Estimated by a model fitted to DFT

Within ML-predicted HSE06, B on the Ga sublattice as a nearest neighbour of one Al atom in place of a host Ga atom in beta-Ga2O3 [C2/m] (remark: shallow levels aren't counted) is found to have a charge transition level (+1/0) below the conduction band minimum of 3.56 eV.
Within ML-predicted HSE06, a complex of a chlorine atom occupying an oxygen site and indium in place of one zirconium atom in monoclinic ZrO2 (remark: shallow levels aren't counted) is found to have a depth of the +4/+2 level below the CBM of 4.77 eV.
Within ML-predicted HSE06, La substituting for Si beside a Be_Si substitution in diamond cubic Si [Fd-3m] (remark: shallow levels aren't counted) is found to have a 0/-1 transition level relative to the CBM (downward) of 0.58 eV.